## ZrHf24SrSe9O42 (P1, #1)
ML-DFT (r2SCAN) results
effective mass of holes: 2.10 m_0

## Ag3MnCr6O18 (P-1, #2)
ML-DFT (r2SCAN) results
effective mass of holes: 6.3 m_0

## K9Sc4U3Bi9Te6S24 (R3m)
ML-r²SCAN+rVV10 results
effective mass of holes: 12.6 m_0

## Hg7MgRb16F32 (Pmmm, #47)
ML-DFT (r2SCAN) results
effective mass of holes: 3.4 m_0